RbBaNbSe4 (P21/m, no. 11) | ML-HSE06 | high-frequency dielectric constant 4.73
ZnAl2SiP4 (I-42m, no. 121) | ML-HSE06 | high-frequency dielectric constant 7.99
TaAsO4 (I41/amd) | ML-HSE06 | high-frequency dielectric constant 4.64
Ba3Se2S (Immm, no. 71) | ML-HSE06 | high-frequency dielectric constant 4.55
AgGa4AlSe8 (P-42m, no. 111) | ML-r2SCAN and r2SCAN+rVV10 | high-frequency dielectric constant 6.90
Ba2Si5N8 (Pmn21, no. 31) | ML-r2SCAN and r2SCAN+rVV10 | high-frequency dielectric constant 4.55
Cs2WCl6 (cesium hexachlorotungstate(IV)) (Fm-3m, no. 225) | ML-r2SCAN+U+rVV10 and HSE06 | high-frequency dielectric constant 3.05
La3GaO6 (Cmc21, no. 36) | ML-HSE06 | high-frequency dielectric constant 3.78